Here, Sr4Zr2Si4WO19 has an ML-estimated refractive index n of 1.76.

Here, SrSe0.3S0.7 has an ML-estimated band gap of 4.32 electron-volts.

Here, LuAs2Au has an ML-estimated Debye temperature Θ_D of 230 K.

Here, CuGa0.8In0.2Te2 (space group I-42d) has an ML-estimated thermal conductivity λ of 4.76 W m⁻¹ K⁻¹.